Estimates for ideal, clean interfaces

crystal & method & remark & work of separation [J m⁻²] \\
\hline
Fe(110) on TaN-ended TaN(11−21) (ε-TaN structure) & estimated r2SCAN+rVV10 & this method has passed no lab check, and failed one on pairs that react & 3.46 \\
tetragonal CuInSe2(101)/cubic TiPtGe(110) interface & estimated r2SCAN+rVV10 & - & 1.8 \\
hexagonal Ti(10-11)/AlB2-type YSi2(10-11) interface & estimated r2SCAN+rVV10 & - & 3.38 \\
TiN(001) on TeO2(101) (paratellurite structure) & estimated r2SCAN+rVV10 & this method failed a lab check: a work of adhesion's change between two substrates & 0.82 \\
orthorhombic FeB(110)/anti-ThCr2Si2-type La2BiO2(103) interface & estimated r2SCAN+rVV10 & - & 1.43 \\
trigonal Ta2C(01-11)/tetragonal MgF2(101) interface & estimated r2SCAN+rVV10 & this method failed a lab check: work of separation & 1.05 \\
rhombohedral Bi(0001)/cubic ZnSe(110) interface & estimated r2SCAN+rVV10 & this method failed a lab check: work of separation & 0.35 \\
hexagonal C(0001)/orthorhombic Sr2Ge(001) interface & estimated r2SCAN+rVV10 & this method failed a lab check: work of separation & 0.63 \\
tetragonal ScPO4(110)/cubic NaCl(100) interface & estimated r2SCAN+rVV10 & - & 0.25 \\
monoclinic Ni5Ge3(110)/cubic YN(100) interface & estimated r2SCAN+rVV10 & this method failed a lab check: work of separation & 1.89 \\
antifluorite Rh2P(110)/body-centered tetragonal In(001) interface & estimated r2SCAN+rVV10 & - & 2.53 \\
Al3Sc(111) in contact with MgO(001) & estimated r2SCAN+rVV10 & this method failed a lab check: a work of adhesion's change between two substrates & 0.67 \\
C40 NbGe2(0001)/hexagonal Co(0001) interface & estimated r2SCAN+rVV10 & - & 3.76 \\
tetragonal ZrO2(001)/mullite-type Bi2Al4O9(001) interface & estimated r2SCAN+rVV10 & - & 0.58 \\
Fm-3m Pt(111) on P4/mmm FeNi(101) & estimated r2SCAN+rVV10 & - & 4.85 \\
B2 YAg(110)/tetragonal CdSnAs2(110) interface & estimated r2SCAN+rVV10 & this method failed a lab check: work of separation & 1.99 \\